These calculated values have been blurred a little, so none is exact

4H-SiC (P63mc), interstitial N by approximate hybrid DFT (HSE06) (remark: N_i can rearrange into a lower defect) -> charge-state transition level (0/+) referenced to the VBM 0.95 eV
cubic Y2O3 (Ia-3), Ge on Y's site next to a vacancy of O by approximate hybrid DFT (HSE06) -> charge-state transition level (-/+) referenced to the VBM 4.69 eV
monoclinic HfO2 (P21/c), Si on Hf's site next to W on Hf's site by approximate hybrid DFT (HSE06) -> charge-state transition level (2+/3+) referenced to the VBM 0.21 eV
α-quartz silica, (F_O + Va_O) complex by approximate hybrid DFT (HSE06) (remark: F_O–v_O(+3) may not be converged) -> charge-state transition level (+/3+) referenced to the VBM 1.34 eV
β-silicon nitride, (C_N + P_Si) complex by approximate hybrid DFT (HSE06) -> charge-state transition level (0/+) referenced to the VBM 0.62 eV